# Estimates from a network trained on simulations for real and hypothetical materials (not calculations)

We ran ML-DFT (r2SCAN) on a-ZrO2 with a Zr3Sc metal gate, interfacial oxygen 7 nm⁻² (remark: a learned potential made the glass; this method failed a lab check) and found that its Φm,eff is 3.5 eV. When a-Al2O3 with a largely disordered Ir3La metal gate, interfacial oxygen 4.5 nm⁻² is calculated with ML-DFT (r2SCAN) (remark: a learned potential made the glass; this method failed a lab check), the Φm,eff is 4.2 eV. When a-HfO2 with a largely disordered LuTi metal gate, interfacial oxygen 4.5 nm⁻² is calculated with ML-DFT (r2SCAN) (remark: a learned potential made the glass; this method failed a lab check), the Φm,eff is 3.4 eV. We ran ML-DFT (r2SCAN) on a-ZrO2 with a Bi3Ba metal gate (remark: a learned potential made the glass; this method failed a lab check) and found that its Φm,eff is 3.7 eV. We ran ML-DFT (r2SCAN) on CuPd on amorphous Al2O3 (remark: a learned potential made the glass; this method failed a lab check) and found that its Φm,eff is 4.8 eV. When a-Al2O3 with a crystalline HfTiN2 metal gate, interfacial oxygen 4.5 nm⁻² is calculated with ML-DFT (r2SCAN) (remark: a learned potential made the glass; this method failed a lab check), the Φm,eff is 4.9 eV. We ran ML-DFT (r2SCAN) on a-ZrO2 with a crystalline V3Ti metal gate, interfacial oxygen 4.5 nm⁻² (remark: a learned potential made the glass; this method failed a lab check) and found that its Φm,eff is 3.6 eV. When a-HfO2 with a Mg3Ru metal gate, interfacial oxygen 7 nm⁻² is calculated with ML-DFT (r2SCAN) (remark: a learned potential made the glass; this method failed a lab check), the Φm,eff is 3.5 eV.